Estimated by a model fitted to DFT

{"compound": "Pm-3n Nb3Au(110) on Pm-3m Sr3BiN(110)", "method": "ML-estimated r2SCAN+rVV10", "remark": "this method failed a lab check: work of separation", "separation work [J/m2]": 2.5}
{"compound": "Cu₂ZnGeS₄ (001) (I-42m) on BaO₂ (001) (I4/mmm)", "method": "ML-estimated r2SCAN+rVV10", "separation work [J/m2]": 0.6}
{"compound": "Ti₃AlC (100) (Pm-3m) on Sn (101) (I4₁/amd)", "method": "ML-estimated r2SCAN+rVV10", "separation work [J/m2]": 2.3}
{"compound": "LaRh₂ (111) (Fd-3m) on MnPt (001) (P4/mmm)", "method": "ML-estimated r2SCAN+rVV10", "separation work [J/m2]": 2.9}
{"compound": "Pd₇Se₂ (10-1) (P2₁/c) on Rh₂P (100) (Fm-3m)", "method": "ML-estimated r2SCAN+rVV10", "separation work [J/m2]": 3.2}
{"compound": "Pt₆Si₅ (001) (P2₁/m) on MgV₂O₆ (001) (C2/m)", "method": "ML-estimated r2SCAN+rVV10", "remark": "this method failed a lab check: work of separation", "separation work [J/m2]": 0.8}
{"compound": "ZrS₃ (001) (P2₁/m) on AlInP₂ (100) (P-4m2) [zincblende (110)]", "method": "ML-estimated r2SCAN+rVV10", "separation work [J/m2]": 0.3}
{"compound": "CuAu (101) (P4/mmm) on Cu (111) (Fm-3m)", "method": "ML-estimated r2SCAN+rVV10", "separation work [J/m2]": 3.1}
{"compound": "In (101)–PbWO₄ (101) interface", "method": "ML-estimated r2SCAN+rVV10", "remark": "this method failed a lab check: a work of adhesion's change between two substrates", "ideal work of separation (W_sep) [J/m2]": 0.4}
{"compound": "Nb₄O₅ (201) (P4₂/nmc) on Sr₂NI (0001) (R-3m)", "method": "ML-estimated r2SCAN+rVV10", "remark": "this method failed a lab check: work of separation", "separation work [J/m2]": 0.3}
{"compound": "ZrN (100) (Fm-3m) on TiSi₂ (010) (Cmcm)", "method": "ML-estimated r2SCAN+rVV10", "separation work [J/m2]": 2.4}
{"compound": "ZrO₂ (100) (P4₂/nmc) on Ge₂ON₂ (110) (Cmc2₁)", "method": "ML-estimated r2SCAN+rVV10", "separation work [J/m2]": 2.3}
{"compound": "Mn₂Au (001) (I4/mmm) on CuGaS₂ (103) (I-42d)", "method": "ML-estimated r2SCAN+rVV10", "remark": "this method failed a lab check: work of separation", "separation work [J/m2]": 2.2}
{"compound": "Cu (110) (Fm-3m) on TbZn (110) (Pm-3m)", "method": "ML-estimated r2SCAN+rVV10", "separation work [J/m2]": 2.9}
{"compound": "K (110)–Ti-terminated Ti₂AlC (0001) interface", "method": "ML-estimated r2SCAN+rVV10", "remark": "this method has passed no lab check, and failed one on pairs that react", "ideal work of separation (W_sep) [J/m2]": 0.9}
{"compound": "ZrGeO₄ (001) (I4₁/a) on HgCdO₂ (11-1) (C2/m)", "method": "ML-estimated r2SCAN+rVV10", "separation work [J/m2]": 1}